Predictions of a model fitted to DFT for real and hypothetical materials.

ML-r²SCAN+rVV10 with HSE06 band edges run on I4/mmm Ca4Bi2O(001) on C2221 Y3TaO7(110) finished: ΔE_v (film relative to the substrate) = 4.3 eV
ML-r²SCAN+rVV10 with HSE06 band edges run on tin(IV) fluoride (001)/SiGe(110) stack finished: ΔE_v (film relative to the substrate) = -5.2 eV